compound & symmetry & system & method & remark & result \\
\hline
Ti₅C₂N & No. 20 & - & ML-DFT (r2SCAN) & - & direction-averaged coefficient of linear thermal expansion (CLTE) at 300 K 5.7 ×10⁻⁶ K⁻¹ \\
P1̄ HfZrO₄ (001) [baddeleyite (001)]/I4/mmm Y₂BiO₂ (001) interface & - & - & ML-r2SCAN+rVV10 & this method failed a lab check & ideal work of separation 2.39 J m-2 \\
PbCs₂Si & No. 88 & (101) face & ML-DFT (r2SCAN) & - & ionization energy 2.01 eV \\
AlGa₂InO₆ & No. 146 & - & ML-DFT (r2SCAN) & - & formation energy from the elements -2.29 eV per atom \\
monolayer GaSe on As(0001) & - & - & ML-r2SCAN+rVV10 with HSE06 band edges & this method failed a lab check & Schottky barrier to the conduction band 0.97 eV \\
AuPd₃Fe₂ & No. 123 & - & ML-DFT (r2SCAN) & - & incompressibility 173 GPa \\
glassy Sn₀.₆₈C₀.₁₄H₀.₁₈ (mass density 2.415 g cm⁻³) & - & - & ML-DFT (r2SCAN) & a learned potential made the glass & static relative permittivity εr 21.8 \\
GeVF₅ & No. 15 & - & ML-DFT (r2SCAN) & without LO-TO splitting & maximum zone-center phonon frequency (no LO-TO splitting) 611 cm-1 \\